{"compound": "GaBiSrO5", "space_group": "No. 15", "method": "ML-r2SCAN", "ε_ionic": 10}
{"compound": "TaCa3As3O", "space_group": "No. 62", "method": "ML-r²SCAN and r²SCAN+rVV10", "ε_ionic": 5}
{"compound": "CoC4I8N6Se4", "space_group": "No. 2", "method": "ML-r²SCAN+rVV10 and HSE06", "ε_ionic": 2.7}
{"compound": "ZnRb2Se2", "space_group": "No. 72", "method": "ML-r²SCAN and r²SCAN+rVV10", "ε_ionic": 3.5}
{"compound": "alpha-MnF4", "method": "ML-r²SCAN+U and HSE06", "ε_ionic": 2.6}
{"compound": "LuInO3", "space_group": "No. 160", "method": "ML-r2SCAN", "ε_ionic": 8}
{"compound": "GaSr3Sb3", "space_group": "No. 64", "method": "ML-r²SCAN and r²SCAN+rVV10", "ε_ionic": 7}
{"compound": "Ta2CdBa3O9", "space_group": "No. 164", "method": "ML-r2SCAN", "ε_ionic": 40}
{"compound": "Ba2SiSe3Te", "space_group": "P21/m", "method": "ML-r²SCAN and r²SCAN+rVV10", "ε_ionic": 7}
{"compound": "Bi2W3O16Pt2", "space_group": "No. 15", "method": "ML-r2SCAN", "ε_ionic": 16}
{"compound": "BaYAgSe2O", "space_group": "Cmcm", "method": "ML-r²SCAN and r²SCAN+rVV10", "ε_ionic": 10}
{"compound": "NaNd2GdO6", "space_group": "P2/c", "method": "ML-r²SCAN and HSE06", "ε_ionic": 11}
{"compound": "RaBi2Ga2O7", "space_group": "C2", "method": "ML-r2SCAN", "ε_ionic": 7}
{"compound": "Sr3SbN", "space_group": "No. 194", "method": "ML-r²SCAN and r²SCAN+rVV10", "ε_ionic": 15}
{"compound": "ZrO5P", "space_group": "No. 19", "method": "ML-r²SCAN+U and HSE06", "ε_ionic": 6}
{"compound": "Cs2CrH2F8", "space_group": "P21/c", "method": "ML-r²SCAN+U and HSE06", "ε_ionic": 3.5}
{"compound": "Sr3SnPdO6", "space_group": "R-3c", "method": "ML-r2SCAN", "ε_ionic": 9}
{"compound": "Y2SiO5", "space_group": "No. 14", "method": "ML-r2SCAN", "ε_ionic": 10}
{"compound": "AcNaFr2Cl6", "space_group": "No. 141", "method": "ML-r²SCAN+rVV10 and HSE06", "ε_ionic": 5}
{"compound": "FeNa5F8", "space_group": "No. 65", "method": "ML-r²SCAN+U and HSE06", "ε_ionic": 3.8}
{"compound": "Sn2Ta6O15(SeO3)2", "space_group": "C2/m", "method": "ML-r2SCAN", "ε_ionic": 32}
{"compound": "CoTi2O10As2", "space_group": "No. 14", "method": "ML-r²SCAN+U and HSE06", "ε_ionic": 8}
{"compound": "BaSrTa4Ge2O16", "space_group": "P-1", "method": "ML-r2SCAN", "ε_ionic": 19}
{"compound": "Li4H16Se3SN4O16", "space_group": "No. 33", "method": "ML-r²SCAN and PBEsol", "ε_ionic": 3.2}